Surrogate-model predictions

C15 MgCu2 (100)/cubic LaSe (100) stack by surrogate r2SCAN+rVV10 => work of separation W_sep 1.4 J/m2
trigonal CaMg2N2 (10-11)/orthorhombic Sr2Ta2O7 (010) stack by surrogate r2SCAN+rVV10 => work of separation W_sep 0.78 J/m2